Estimates for ideal, clean interfaces

estimated r2SCAN+rVV10 run on Im-3m W(110) on I4/mcm Pt3Ge(112) finished: W_sep = 4.92 J m-2
estimated r2SCAN+rVV10 run on P-6m2 TaN(10-10) on P6/mmm YSi2(10-10) finished: W_sep = 1.49 J m-2
estimated r2SCAN+rVV10 run on CaPtF₆(011̄2) with a Ni(100) overlayer (remark: this method failed a lab check: work of separation) finished: W_sep = 1.03 J m-2
estimated r2SCAN+rVV10 run on HgCdTe₂(001) [zincblende (100)] with a TaSi₂(101̄0) overlayer (remark: this method failed a lab check: work of separation) finished: W_sep = 1.4 J m-2